# Approximate values from a learned model for possibly hypothetical materials (not first-principles results)

According to an ML model of a dielectric-dependent hybrid with spin–orbit coupling, the β-Ga1.75In0.25O3–β-AlGa0.5In0.5O3 heterointerface (substrate: β-Al0.75Ga1.25O3(010)) (remark: this method failed a lab check) has a VBM of the first layer relative to the second layer of 0.00 eV.

According to ML-r2SCAN, monoclinic Ba6Ag3Ge6B3O26 (space group C2/c, #15) has an enthalpy of formation of -2.17 eV atom⁻¹.